Within ML-r²SCAN, ZrPd4Zn2Ge (P4/mmm) is found to have a real part ε_1 of the complex permittivity for 633 nm light of 2.8.
YIr3Si2 (C2/m) was studied in ML-r²SCAN, where its real part ε_1 of the complex permittivity for 633 nm light equals 5.6.
Within ML-r²SCAN, ZrMn2Fe2Rh2 (P42/mnm) is found to have a real part ε_1 of the complex permittivity for 633 nm light of 0.3.
Within ML-r²SCAN, La2Cu3Ca (Fmmm) is found to have a real part ε_1 of the complex permittivity for 633 nm light of -10.8.
NdIr3 (Pnma) was studied in ML-r²SCAN, where its real part ε_1 of the complex permittivity for 633 nm light equals -4.3.
Zr4Co2PI2Br (P63/mmc) was studied in ML-r²SCAN, where its real part ε_1 of the complex permittivity for 633 nm light equals 7.5.
Zr2AuC (Cmcm) was studied in ML-r²SCAN, where its real part ε_1 of the complex permittivity for 633 nm light equals 3.0.
Ti9C6Sb2 (Aea2) was studied in ML-r²SCAN, where its real part ε_1 of the complex permittivity for 633 nm light equals 1.6.
MnV4Zn15Pd14 (Cmmm) was studied in ML-r²SCAN, where its real part ε_1 of the complex permittivity for 633 nm light equals -5.4.
Within ML-r²SCAN, Sr12MgAu5 (Immm) is found to have a real part ε_1 of the complex permittivity for 633 nm light of -8.1.
Nb6Ge2Fe (P-3m1) was studied in ML-r²SCAN, where its real part ε_1 of the complex permittivity for 633 nm light equals 0.4.
Zr2AlB (P63/mmc) was studied in ML-r²SCAN, where its real part ε_1 of the complex permittivity for 633 nm light equals 2.8.